Estimates, from a fitted model

For comparison, KC3 has an ML-estimated volume modulus of 34.0 GPa.
The reference value for the ML-estimated bulk modulus K of Li2CdC4N4 is 16.7 GPa.